1. C7H5BrO2 (P21/c): ML-r2SCAN+rVV10 me* 5.4 m_0
2. BiAlMoO6 (Pna21, orthorhombic), (010) surface plane: ML-r2SCAN ionization energy 7.24 eV
3. Rb2PbTe2 (Ibam, orthorhombic): ML-r2SCAN shear modulus of elasticity 4.33 GPa
4. Li4Ag2Sn3Hg3Te12 (P-4m2, tetragonal): ML-HSE06 with spin–orbit coupling hole effective mass mp* 0.51 m_0
5. Mg2ZnMoO6 (I4/m), Zn on Mo's site, in the growth that favours it most: ML-r2SCAN with HSE06 band edges (remark: further charges may be stable) defect formation energy at mid-gap 5.05 eV
6. In0.375Ga0.625As0.8125Sb0.1875/AlAs0.9375Sb0.0625, (001) orientation, at the in-plane lattice constant of InAs: ML-HSE06 with spin–orbit coupling (remark: this method failed a lab check) conduction-band edge of AlAs0.9375Sb0.0625 above that of In0.375Ga0.625As0.8125Sb0.1875 0.67 eV
7. ScZr2Sb2 (I4/mmm, tetragonal), (001) surface plane: ML-r2SCAN+rVV10 electron work function 3.19 eV
8. YAgSb2 (Pnma, orthorhombic), (001) surface plane: ML-r2SCAN electron work function 4.50 eV